Surrogate-model predictions

Q: What does ML-predicted HSE06 give for the Ba_Ga-V_Zn pair in crystalline InGaZnO4, with Ga and Zn ordered in rows?
A: The fixed-charge binding energy (q = -1) is 1.58 eV.

Task: estimate the ML-HSE06 result for Sc substituting for Ga beside Cl on the N site in wurtzite GaN.
Answer: binding energy (Fermi level at the conduction band's bottom) 0.26 eV

Q: What does estimated HSE06 give for As on Ge's site next to Zn on Ge's site in germanium?
A: The charge-conserving binding energy for As_Ge(+1) + Zn_Ge(-2) → As_Ge–Zn_Ge(-1) is 0.87 eV.

Task: estimate the surrogate HSE06 result for a complex of a La_Ga substitution and P in place of one Ga atom in zinc-blende GaAs.
Answer: energy gain upon La_Ga(0) + P_Ga(0) → La_Ga–P_Ga(0) 0.39 eV

Task: estimate the surrogate HSE06 result for Ag in place of one Ga atom paired with interstitial F in In0.5Ga0.5As, with In and Ga in alternate (001) planes (the real alloy is mostly random).
Answer: binding energy with the Fermi level at mid-gap 0.29 eV

Task: estimate the ML-predicted HSE06 result for one Cl atom in an interstitial position in the first coordination shell of the C-on-O substitution in bixbyite Y2O3.
Answer: binding energy at E_F = the conduction band's bottom -0.16 eV

Q: What does ML-predicted HSE06 give for Li on Al's site next to a vacancy of O in corundum (Al2O3)?
A: The binding energy with the Fermi level at the conduction band's bottom is -0.2 eV.

Q: What does ML-HSE06 give for the first-neighbour pair formed by Na at an interstitial site and Mo occupying one B site in cubic BN?
A: The binding energy (attraction positive) for Mo_B(+3) + Na_i(+1) → Mo_B–Na_i(+4) is -1.62 eV.

Q: What does ML-HSE06 give for molybdenum at a titanium site beside a Mg_Ti substitution in anatase TiO2 in I41/amd?
A: The binding energy (positive if they attract) (Mg_Ti(-2) + Mo_Ti(+1) → Mg_Ti–Mo_Ti(-1)) is 0.27 eV.

Task: estimate the surrogate HSE06 result for the Be_Si substitutional defect and one S atom in place of a host C atom on neighbouring sites in 3C-SiC.
Answer: pair binding energy (Be_Si(-2) + S_C(+2) → Be_Si–S_C(0)) 3.14 eV

Task: estimate the ML-estimated HSE06 result for Ta on the Hf site next to interstitial Cr in Hf0.5Zr0.5O2 in hafnia's polar orthorhombic form, with Hf and Zr in alternate (001) planes.
Answer: binding energy (positive if they attract) (Fermi level at the conduction band's bottom) 0.28 eV

Q: What does ML-estimated HSE06 give for niobium substituting for gallium beside substitutional iron on the gallium sublattice in β-Ga2O3?
A: The energy gain upon Fe_Ga(-1) + Nb_Ga(0) → Fe_Ga–Nb_Ga(-1) is 0.16 eV.

Q: What does ML-HSE06 give for the C_O-W_Hf complex in monoclinic HfO2 in P21/c?
A: The binding energy (attraction positive) for C_O(+6) + W_Hf(+2) → C_O–W_Hf(+8) is -2.31 eV.

Q: What does surrogate HSE06 give for Hf on Al's site next to Mn on Al's site in wurtzite AlN?
A: The defect-pair binding energy for Hf_Al(+1) + Mn_Al(0) → Hf_Al–Mn_Al(+1) is 0.21 eV.

Task: estimate the ML-HSE06 result for the first-neighbour pair formed by the Ta_W substitutional defect and an interstitial Fe atom in bulk 2H-WSe2.
Answer: binding energy for E_F pinned at the conduction band's bottom 0.34 eV

Task: estimate the ML-HSE06 result for the In_Zr-Ta_Zr complex in monoclinic ZrO2.
Answer: pair binding energy (In_Zr(-1) + Ta_Zr(0) → In_Zr–Ta_Zr(-1)) 0.06 eV